Output of a DFT surrogate for real and hypothetical materials (not simulated directly):

face-centered cubic Al(111) on top of face-centered cubic Au(100) by ML-r2SCAN+rVV10 => contact potential -1.0 eV